Task: estimate the ML-r2SCAN and r2SCAN+rVV10 result for Cs1 P2 S2 Se5 Y1 [C2].
Answer: ion-clamped dielectric constant 5.1

Q: What does ML-r2SCAN+U+rVV10 and HSE06 give for ZnZrBr6·5H2O [C2]?
A: The ion-clamped dielectric constant is 3.0.

Q: What does ML-r2SCAN meta-GGA give for RbBi(CO3)2 [P21]?
A: The ion-clamped dielectric constant is 3.0.

Task: estimate the ML-r2SCAN+U and HSE06 result for Co1 La3 O6 [Cmc2_1].
Answer: ion-clamped dielectric constant 4.1

Task: estimate the ML-HSEsol result for ZnSi4P5 [P6/mmm].
Answer: ion-clamped dielectric constant 9

Q: What does ML-HSE06 hybrid DFT give for Al3InAg2As2Se4 [I-4m2]?
A: The ion-clamped dielectric constant is 6.9.

Task: estimate the ML-r2SCAN meta-GGA result for Cs1 Ni3 Rb1 S4 [Fmmm].
Answer: high-frequency dielectric constant ε∞ (r2SCAN) 6.0

Q: What does ML-HSEsol give for Cr4Ti5PtO18 [P1]?
A: The ion-clamped dielectric constant is 6.0.

Q: What does ML-HSE06 hybrid DFT give for Ca6 Ge2 O1 [Cmce]?
A: The ion-clamped dielectric constant is 12.

Q: What does ML-HSE06 hybrid DFT give for B5 Li1 O10 Pb2 [P2_1/m]?
A: The ion-clamped dielectric constant is 3.3.

Task: estimate the ML-HSE06 hybrid DFT result for Al2GeTe [I-42d].
Answer: ion-clamped dielectric constant 10

Q: What does ML-r2SCAN meta-GGA give for Hf3 O11 Se2 Te2 [Ibca]?
A: The high-frequency dielectric constant ε∞ (r2SCAN) is 4.4.

Q: What does ML-r2SCAN meta-GGA give for Ca2 La1 O6 Ta1 [Fmmm]?
A: The ion-clamped dielectric constant is 4.1.

Task: estimate the ML-r2SCAN and r2SCAN+rVV10 result for Ba4OS3 [C2/m].
Answer: ion-clamped dielectric constant 4.4

Task: estimate the ML-HSE06 hybrid DFT result for MgSe [Fm-3m].
Answer: ion-clamped dielectric constant 5.8

Q: What does ML-r2SCAN and HSE06 give for Cu1 S7 Si1 Y3 [P6_3]?
A: The ion-clamped dielectric constant is 6.4.